Neural-network predictions for materials that may not exist:

[ML-r²SCAN] orthorhombic TbHf2TaO8(1 0 0) [Immm] (remark: 4f levels left out): ionisation energy = 6.97 eV
[ML-r²SCAN+rVV10] triclinic AlBN2O8(1 -1 0) [P1]: specific surface energy = 0.27 J/m^2
[ML-r²SCAN] orthorhombic GdRuAl4(0 0 1) [Cmcm]: work function Φ = 3.81 eV
[ML-r²SCAN on a learned potential's paths] TaAuAs [Pnma], As migration by the interstitial mechanism, path: the easiest: migration energy ΔEm = 0.62 eV
[ML-r²SCAN] BiSc2SbO6 [P2/m]: mh* = 1.95 m₀
[ML-HSE] cubic ZrCo4Ni [F-43m]: predicted energy gap = 0.00 eV
[ML-r²SCAN+rVV10 with HSE06 band edges] Ru(0001)–ZrO2-ended BaZrO3(001) interface: Ec − EF at the interface = 1.79 eV
[ML-r²SCAN] triclinic Ba2Tl3Ag2Pb3F20(1 -1 0) [P-1]: ionisation energy = 6.54 eV
[ML-r²SCAN with hybrid band edges] interface between a-In2O3 and Si (remark: a learned potential made the glass; this method failed a lab check): conduction band offset (In2O3 relative to Si) = -1.58 eV
[ML-r²SCAN+rVV10 with HSE06 band edges] W(110) on SrO-ended SrTiO3(001) (cubic perovskite structure): Ec − EF at the interface = 0.05 eV
[ML-r²SCANh] monoclinic lead diiodate [C2/c]: static k value = 20.6
[ML-r²SCAN] tetragonal CrFeNi6 [P4/mmm]: formation enthalpy = -0.04 eV atom⁻¹
[ML-r²SCAN with HSE06 band edges] orthorhombic PtP2O6 [Pmna], Si_O defect (remark: further charges may be stable): (+1/0) defect level above the top of the valence band = 1.23 eV
[ML-r²SCAN] triclinic Ba3Be3Si5B8O28 [P-1]: direction-averaged coefficient of linear thermal expansion (CLTE) at 300 K = 5.5 ppm/°C
[ML-r²SCAN] triclinic Cs2BaCu8P2S10 [P-1]: mh* = 3.15 m₀
[ML-r²SCANh] monoclinic Sc2InGaFe2N6 [Cc]: formation enthalpy = -0.82 eV atom⁻¹
[ML-r²SCAN] monoclinic TaNb4N5 [C2/m]: shear modulus of elasticity = 172 GPa
[ML-r²SCAN+rVV10] melt-quenched amorphous In–Al–Ga–O (31.2 at.% In, 4.8 at.% Al, 4 at.% Ga and 60 at.% O) (remark: a learned potential made the glass): E_form = -1.97 eV atom⁻¹
[ML-r²SCAN with HSE06's shift] amorphous Ga61N39 oxide (remark: a learned potential made the glass; this method failed a lab check): predicted Tauc bandgap Eg = 4.36 eV
[ML-r²SCAN+rVV10] Os(0001)–corundum-structured Ga2O3(11−20) interface (remark: this method failed a lab check): work of separation W_sep = 2.01 J/m^2
[ML-r²SCAN] Ca3Sm2Y4Ag6 [R3m]: ωp = 2.63 eV
[ML-r²SCAN+rVV10] orthorhombic CaLuAgTe3(1 0 1) [Pnma]: specific surface energy = 0.56 J/m^2
[an ML model of a learned potential] melt-quenched amorphous GeSbSe (atomic ratio Ge:Sb:Se = 7:24:69): density = 4.84 g/cm³
[ML-r²SCAN+rVV10] melt-quenched amorphous TiTeSe (atomic ratio Ti:Te:Se = 14:48:38) (remark: a learned potential made the glass): density = 5.07 g/cm³